Approximate values: calculated results with some random noise added.

Checked the approximate r²SCAN E_seg at the most stable site for the N impurity in Ta at T = 600 K and got about -1.08 eV.
Approximate r²SCAN+rVV10 with HSE06 band edges predicts the Ev(RbSmS₂) - Ev(Bi₂GeTe₄) for R-3m RbSmS₂(0001) deposited on R-3m Bi₂GeTe₄(0001) (remark: 4f levels left out) to be 0.8 eV.
System: Bi substituting for Ge or Si at the interface between Si₀.₅Ge₀.₅ and the Ge(001) substrate (1.55×10¹⁴ cm⁻²) (remark: the alloy is an ordered stand-in); functional: approximate r²SCAN; impurity energy at the interface relative to the Ge interior: about -0.04 eV.
Q: What is the approximate HSE metastable charge-state transition level (0/-) under the CBM for Sc on Hf's site next to interstitial H in HfZrO4 (Pc, an ordered alloy)? A: 0.01 eV.
As for Be migration by the interstitial mechanism in Si3N4 (P63/m, β-phase, charge +2), the upper bound on the 3D migration barrier with approximate r²SCAN comes out at about 1.35 eV.
Next is a Σ3(112) grain boundary in W with Si for its roomy atom, where approximate r²SCAN (Ansatz, on a learned potential's structure, mesh ang: 24) puts the E_seg per defect at about -0.5 eV.
The value we adopt for the approximate HSE Ec(Si₀.₇₅Ge₀.₂₅) - Ec(Si) of the heterojunction formed by Si₀.₇₅Ge₀.₂₅ on (110)-oriented Si (remark: the alloy is an ordered stand-in) is about -0.11 eV.
The charge-state transition level (2+/0) referenced to the VBM that approximate HSE assigns to the (Sb_{Si} + Hᵢ) complex in zinc-blende SiGe (#216, ordered mixed crystal) (remark: Sb_Si–H_i(0) can rearrange into a lower defect; Sb_Si–H_i can rearrange into a lower defect) is about 0.17 eV.
When the (Cl_{O} + Si_{Zr}) complex in m-zirconium dioxide is treated with approximate HSE, the Eb (neutral pair from neutral constituents, isolated defects minus complex) is 1.4 eV.
